Surrogate-model predictions

Formula & Symmetry & Case & Method & Remark & Result \\
\hline
m-ZrO2 & - & As on O's site next to Be on Zr's site & ML-predicted HSE06 & shallow levels aren't counted & transition level for +5/+3 relative to the VBM 1.34 eV \\
bulk 2H-WS2 & - & interstitially diffusing Ta [+1] & ML-r2SCAN & - & kinetic barrier to long-range diffusion 1.47 eV \\
InGaZnO4 & P2/m & Cd on Ga's site next to Sn on In's site, an ordered alloy & estimated HSE06 & - & energy released by the reaction Cd_Ga(0) + Sn_In(+1) → Cd_Ga–Sn_In(+1) 0.06 eV \\
anatase TiO2 & I41/amd & complex of S on the O sublattice and a single Mn atom replacing Ti at nearest-neighbour separation & ML-HSE06 & shallow levels aren't counted & (+5/+3) level measured from the valence band maximum 1.72 eV \\
rutile GeO2 & P42/mnm & complex of an interstitial Cu atom and Fe at a site normally held by Ge at nearest-neighbour separation & ML-estimated HSE06 & shallow levels aren't counted & energy of the +1/0 transition above the valence band top 2.44 eV \\
cubic Y2O3 & - & Zn at an Y site paired with interstitial K & ML-predicted HSE06 & - & complex binding energy, Zn_Y(0) + K_i(+1) → Zn_Y–K_i(+1) 0.69 eV \\
germanium & - & Li atom at an interstitial site beside O replacing a Ge atom & ML-estimated HSE06 & - & pair binding energy at total charge 0 1.1 eV \\
zinc-blende BAs & - & nearest-neighbor pair of a Si_B substitution and F replacing an As atom & ML-HSE06 & - & binding energy of the complex formed via F_As(-1) + Si_B(+1) → F_As–Si_B(0) 1.83 eV \\